Wherever a method is named below, the value is a machine-learned estimate of what it would give, not a calculation or measurement. Some random noise has been added.

As for the complex formed by P replacing Ga and Li replacing Ga in beta-gallium(III) oxide (C2/m), the binding energy (positive if they attract) (between neutral defects) with ML-predicted HSE06 comes out at about 4.93 eV.
Entry for P on O's site next to interstitial Zr in theta-Al2O3 (C2/m): ML-predicted HSE06 binding energy (positive if they attract) (between neutral defects) = 5.4 eV.
The ML-predicted r2SCAN functional places the segregation energy per dopant atom for ZrAg (relaxed from COD 1509569) on Ge(001) with the Pd_i defect at the interface (remark: an idealized interface) at -2.2 eV.
The dopant segregation energy (positive if the dopant prefers the semiconductor interior to every interface site) that ML-predicted r2SCAN assigns to one zinc atom in place of a host Si atom at the buried interface of Nb$_{3}$Pt-covered Si(001) (remark: an idealized interface) is about -2.2 eV.
